# Predictions of a model fitted to DFT for real and hypothetical materials

ML-r²SCAN gives a (111) slab of manganese(II) oxide (MnO) (C2/c, #15) an IP of 3.83 eV.

ML-r²SCAN predicts that Al9Ni3La (R32, #155) has a ΔEf of -0.55 eV/atom.

ML-r²SCAN gives ordered ScAl2.25Ga0.75O6 (P-3m1, #164) an electron band mass of 1.85 mₑ.

an ML model of a dielectric-dependent hybrid with spin–orbit coupling gives AgSbO3/CaSnO3 on YGaO3(001) (remark: this method failed a lab check) a valence-band edge of AgSbO3 above that of CaSnO3 of 1.42 eV.

ML-r²SCAN gives Cu2Mg7O9 (P-1) an estimated band gap of 1.07 eV.

ML-r2SCAN+rVV10 predicts that the columbite CaNb2O6(100)/hexagonal Hf(0001) interface (remark: this method failed a lab check) has a work of separation of 2.12 J/m².

ML-r²SCAN gives Pt4AgTa (P4/mmm, #123) a plasma frequency ωp of 5.38 eV.

ML-HSE gives BiPtTa (F-43m, #216) an ε∞ of 20.4.

ML-r2SCANh predicts that ScAs3O6 (Cmc21) has an ε∞ of 3.77.

ML-r2SCAN+rVV10 predicts that amorphous Te82W18 (remark: a learned potential made the glass) has an energy of formation ΔEf of 0.01 eV/atom.

ML-r²SCAN predicts that amorphous As85Al9Ta6 oxide (remark: a learned potential made the glass) has an estimated band gap Eg including band-tail states of 3.37 eV.

ML-r²SCAN gives amorphous Si60Ni16Al17Fe7 oxide (remark: a learned potential made the glass) a static k value of 5.39.